Formula & Space group & Case & Method & Remark & Transition level above valence band (0/-1) [eV] \\
\hline
monoclinic UZn₂Cd₂Ge₄N₁₀ & Pc, no. 7 & v_Ge & ML-r²SCAN with HSE06 band edges & further charges may be stable & 2.0 \\
C$_{6}$H$_{16}$N$_{2}$O$_{6}$ & P2$_{1}$ & F at the O position (F$_{\mathrm{O}}$) & ML-r²SCAN with HSE06 band edges & further charges may be stable & 4.2 \\
Ge2TcO6 & P-31m & interstitial O & ML-DFT-HSE06 & further charges may be stable & 2.5 \\
Rb4Mg3F10 & I4/mmm & Rb on Mg's site & ML-r²SCAN with HSE06 band edges & further charges may be stable & 2.9 \\